Estimates, from a fitted model

Columns: ML-estimated dielectric constant; ML-estimated indentation hardness [gigapascals]; ML-estimated Debye temperature [kelvin]; ML-estimated high-frequency relative permittivity; ML-estimated bandgap [electron-volts]
RbTaZnO4 = 10 4.98 271 3.07 4.73
Pb2LiIrO6 = 41 4.07 264 10.6 0.41
Ba3SmNb3O12 = 43 6.7 392 4.44 4.03
Cs2Cu0.7Ca0.3O2 = 10 2.29 183 3.54 1.76
Cs5Ca4F13 = 8 1.10 300 2.17 10.57
tetragonal Y0.24VBi0.76O4 [I41/amd] = 32 4.46 331 5.1 2.65
Br5Mo = 6.3 0.87 126 5.6 1.33
Ba2HoNb0.94Ta0.06Ce0.018O6.04 = 39 7.7 434 4.46 3.79
Mn2W3O8 = 13 8.3 384 5.5 1.67
SbPt3PbO8Cl = 12 6.7 268 5.9 1.62
Y2NiGeO6 = 15 10.6 519 4.03 3.69
V0.18Ti0.82O2 = 62 8.7 670 6.0 1.83
Sr5Ta4Se15 = 32 1.97 181 9.2 1.05
Y0.05Er0.95CrO3 = 19 13.8 532 4.62 3.25
Y2CoFeS6 = 18 3.43 324 9.3 0.75
Zn0.71Sr0.29Fe2O4 = 17 8.7 513 5.01 1.85